the Sn(101)–1L WSi2N4 interface was studied in ML-r2SCAN+rVV10, where its unrelaxed work of separation equals 0.29 J/m².
Within ML-r²SCAN, Cs2CuInLi2Se4 (C222) is found to have an electronic permittivity by r2SCAN of 4.97.
Ga4InNb (P2_1/m) was studied in ML-r2SCAN, quasi-harmonic to first order, where its mean linear thermal expansion at 300 K by r2SCAN equals 14.6 10⁻⁶/K.
Within ML-HSE, a F2NiO3W(10-1) slab (P2_1/m) (from the bulk band edges) is found to have an ionization energy of 9.19 eV.
Within ML-r2SCAN+rVV10 with HSE06 band edges, As on Se's site in TeSe5 (C2) (remark: further charges may be stable) is found to have a transition level above valence band (+1/0) of 0.18 eV.
fülöppite Pb3S15Sb8 was studied in ML-r2SCAN+rVV10, where its energy of formation equals -0.41 eV/atom.
Pmn21 Ag3AsS4(010) on I-42d SiO2(100) was studied in ML-r2SCAN+rVV10 (remark: this method failed a lab check), where its work of separation equals 1.22 J/m².
amorphous SiSrMgTiOxNy (Si:Sr:Mg:Ti = 66:19:8:7, O:N = 86:14) was studied in ML-r²SCAN (remark: a learned potential made the glass), where its formation energy equals -2.74 eV/atom.